Surrogate-model predictions

- stannite-type Cu2CdGeTe4(001)/tetragonal InGaSb2(001) [zincblende (100)] interface: surrogate r²SCAN+rVV10 ideal work of separation (W_sep) 0.76 J/m2
- cubic Rb2Te(111)/orthorhombic CaNb2O4(010) interface: surrogate r²SCAN+rVV10 ideal work of separation (W_sep) 1.04 J/m2
- B1 ThSe(100)/orthorhombic V3B4(112) interface: surrogate r²SCAN+rVV10 ideal work of separation (W_sep) 2.38 J/m2
- I4/mcm Hf2Si(101) on I4/mcm Ir3Si(001): surrogate r²SCAN+rVV10 ideal work of separation (W_sep) 5.35 J/m2
- tetragonal NbRu(111)/fluorite-type PtIn2(110) interface: surrogate r²SCAN+rVV10 ideal work of separation (W_sep) 3.13 J/m2
- cubic LuPd(110)/tetragonal TaTe4(100) interface: surrogate r²SCAN+rVV10 ideal work of separation (W_sep) 1.55 J/m2
- matlockite-type PbBrF(001)/cubic RbCl(100) interface: surrogate r²SCAN+rVV10 ideal work of separation (W_sep) 0.18 J/m2
- tetragonal FePt(001)/MgCu2-type YNi2(111) interface: surrogate r²SCAN+rVV10 ideal work of separation (W_sep) 3.52 J/m2
- tetragonal MoSi2(001)/hexagonal CrSi2(10-10) interface: surrogate r²SCAN+rVV10 (remark: this method failed a lab check: work of separation) ideal work of separation (W_sep) 3.35 J/m2
- tetragonal NiF2(110)/zircon-type HfSiO4(101) interface: surrogate r²SCAN+rVV10 ideal work of separation (W_sep) 0.86 J/m2
- hexagonal Pt2Si3(0001)/cubic AlAs(111)A interface: surrogate r²SCAN+rVV10 (remark: this method failed a lab check: work of separation) ideal work of separation (W_sep) 1.72 J/m2
- tetragonal ZrSiS(001)/body-centered cubic W(110) interface: surrogate r²SCAN+rVV10 ideal work of separation (W_sep) 2.18 J/m2
- hexagonal Zr5Si3(0001)/orthorhombic HfTe5(010) interface: surrogate r²SCAN+rVV10 ideal work of separation (W_sep) 1.89 J/m2
- cubic LaMg(100)/cubic TiN(100) interface: surrogate r²SCAN+rVV10 ideal work of separation (W_sep) 1.48 J/m2
- ζ-Fe2N-type W2C(101)/monoclinic Pt6Si5(001) interface: surrogate r²SCAN+rVV10 ideal work of separation (W_sep) 4.58 J/m2
- Re(0001) on pseudobrookite-structured Ta3N5(110): surrogate r²SCAN+rVV10 (remark: this method failed its lab check) separation work 2.75 J/m2
- tetragonal Pd4Se(110)/FeB-type ZrGe(110) interface: surrogate r²SCAN+rVV10 ideal work of separation (W_sep) 3.48 J/m2
- cubic Fe4N(111)/cubic CdTe(100) interface: surrogate r²SCAN+rVV10 (remark: this method failed a lab check: work of separation) ideal work of separation (W_sep) 1.76 J/m2
- monoclinic ZnAs2(100)/tetragonal BiOCl(001) interface: surrogate r²SCAN+rVV10 ideal work of separation (W_sep) 0.34 J/m2
- tetragonal Pt2Si(100)/rhombohedral Ni3S2(01-12) interface: surrogate r²SCAN+rVV10 ideal work of separation (W_sep) 2.96 J/m2
- tetragonal CuAl2(110)/NaCl-type TbAs(100) interface: surrogate r²SCAN+rVV10 ideal work of separation (W_sep) 1.4 J/m2
- AgMg(110) on BaO(001) (rock salt structure): surrogate r²SCAN+rVV10 (remark: this method failed a lab check: a work of adhesion's change between two substrates) separation work 0.84 J/m2
- orthorhombic YGe(001)/hexagonal WSe2(0001) interface: surrogate r²SCAN+rVV10 (remark: this method failed a lab check: work of separation) ideal work of separation (W_sep) 0.65 J/m2
- I41/amd Sn(101) on I4/mmm Th2N2Te(103): surrogate r²SCAN+rVV10 (remark: this method failed a lab check: work of separation) ideal work of separation (W_sep) 0.86 J/m2